* CaY5TiGe7 (I4mm): ML-DFT (r2SCAN) orientation-averaged linear expansion coefficient α(300 K) 12.9 10⁻⁶/K
* Ca3In5 (Cmcm): ML-r²SCAN, quasi-harmonic to first order average linear CTE at 300 K (r2SCAN) 18.2 10⁻⁶/K
* PrNbO4 (C2/c): ML-r²SCAN, quasi-harmonic to first order average linear CTE at 300 K (r2SCAN) 11.7 10⁻⁶/K
* Y7TaW4N16 (P-1): ML-r²SCAN, quasi-harmonic to first order average linear CTE at 300 K (r2SCAN) 5.7 10⁻⁶/K
* Dy2V2Zn4In2O15 (Fmm2): ML-r²SCAN, quasi-harmonic to first order average linear CTE at 300 K (r2SCAN) 6.8 10⁻⁶/K
* Sr5Ca2 (C2/c): ML-DFT (r2SCAN) orientation-averaged linear expansion coefficient α(300 K) 19.5 10⁻⁶/K
* AlSnF7 (R32): ML-r²SCAN, quasi-harmonic to first order average linear CTE at 300 K (r2SCAN) 17.5 10⁻⁶/K
* Al8In8SiSn15 (F222): ML-r²SCAN, quasi-harmonic to first order average linear CTE at 300 K (r2SCAN) 9.0 10⁻⁶/K
* BeAl31As32 (P-43m): ML-r²SCAN, quasi-harmonic to first order average linear CTE at 300 K (r2SCAN) 4.7 10⁻⁶/K
* Tl2Au4Se3 (Pmmn): ML-DFT (r2SCAN) orientation-averaged linear expansion coefficient α(300 K) 20.2 10⁻⁶/K
* Pt3Pd (P6_3/mmc): ML-r²SCAN, quasi-harmonic to first order average linear CTE at 300 K (r2SCAN) 10.0 10⁻⁶/K
* RbLiHgF4 (P2_1/m): ML-r²SCAN, quasi-harmonic to first order average linear CTE at 300 K (r2SCAN) 28.7 10⁻⁶/K